Estimates for ideal, clean interfaces

ML-r²SCAN+rVV10 run on orthorhombic YGe3(010) covered by tetragonal Nb4O5(100) finished: work of separation = 2.5 J/m²
ML-r²SCAN+rVV10 run on rhombohedral double perovskite Ba2BiSbO6(10-11) covered by face-centered cubic Pt(111) (remark: this method failed a lab check: work of separation) finished: work of separation = 1 J/m²
ML-r²SCAN+rVV10 run on monoclinic XeF3(11-1) covered by cubic PbS(100) finished: work of separation = 1.2 J/m²
ML-r²SCAN+rVV10 run on rhombohedral SrSn2As2(0001) covered by tetragonal CoPt(100) finished: work of separation = 2.1 J/m²
ML-r²SCAN+rVV10 run on C2/m CuAl(11-2) on Fm-3m PbS(100) (remark: this method failed a lab check: work of separation) finished: work of separation = 1.1 J/m²
ML-r²SCAN+rVV10 run on tetragonal AgTcO4(101) covered by orthorhombic Ni3B(010) (remark: this method failed a lab check: work of separation) finished: work of separation = 2.2 J/m²
ML-r²SCAN+rVV10 run on hexagonal Ta4AlC3(0001) covered by L12 NbRh3(111) finished: work of separation = 5.4 J/m²
ML-r²SCAN+rVV10 run on I41/amd TiO2(112) on F-43m ZnS(110) finished: work of separation = 0.7 J/m²
ML-r²SCAN+rVV10 run on P21/c Co2Al9(001) on Fm-3m PbS(110) (remark: this method failed a lab check: work of separation) finished: work of separation = 1.3 J/m²
ML-r²SCAN+rVV10 run on α-Tl(0001) covered by orthorhombic Cu3Ge(100) finished: work of separation = 1.4 J/m²
ML-r²SCAN+rVV10 run on C2/m NbAs2(001) on R-3c AlF3(01-12) (remark: this method failed a lab check: work of separation) finished: work of separation = 0.9 J/m²
ML-r²SCAN+rVV10 run on hexagonal Ru2B3(10-12) covered by cubic LaTe(100) finished: work of separation = 2.5 J/m²
ML-r²SCAN+rVV10 run on cubic Laves phase YPt2(111) covered by hexagonal FeSn(10-10) finished: work of separation = 2.8 J/m²
ML-r²SCAN+rVV10 run on P21/m TaS3(10-2) on P21/m Nb2Se3(10-1) finished: work of separation = 0.4 J/m²
ML-r²SCAN+rVV10 run on orthorhombic CaSnO3(010) covered by orthorhombic K2PtS2(011) finished: work of separation = 0.6 J/m²
ML-r²SCAN+rVV10 run on rhombohedral MoS2(0001) covered by Cu3Au-type VIr3(111) (remark: this method failed a lab check: work of separation) finished: work of separation = 1.7 J/m²